Learned estimates of DFT results (not first-principles results)

[ML-r2SCAN] Ti2SbP (R3m): interband ε2 (2 eV) = 18.6
[ML-r2SCAN] tetragonal ZnIn₂Ca (P4/nmm): interband ε2 (2 eV) = 28.3
[ML-r2SCAN] LaScAgIn (P-3): interband ε2 (2 eV) = 16.9
[ML-r2SCAN] Ba2CuAu6Si (P4mm): interband ε2 (2 eV) = 13.5
[ML-r2SCAN] tetragonal Dy₂SrGeSi (I4mm): interband ε2 (2 eV) = 16.7
[ML-r2SCAN+rVV10] monoclinic Ba₅RhNb (Pm): interband ε2 (2 eV) = 11.9
[ML-r2SCAN] monoclinic Zn₂In₃Zr₃ (C2/m): interband ε2 (2 eV) = 20.3
[ML-r2SCAN] hexagonal Zn₃AgNi₂Ta₃ (P-62m): interband ε2 (2 eV) = 25.8
[ML-r2SCAN] MoRe2C (P-3m1): interband ε2 (2 eV) = 26.0
[ML-r2SCAN] trigonal Ni₆La₂Ca (P-3m1): interband ε2 (2 eV) = 21.2
[ML-r2SCAN] monoclinic Pd₄Sr₃Ge₄ (C2/m): interband ε2 (2 eV) = 10.0
[ML-r2SCAN] tetragonal ordered Ba₀.₅Sr₀.₅Si (P4/mmm): interband ε2 (2 eV) = 9.8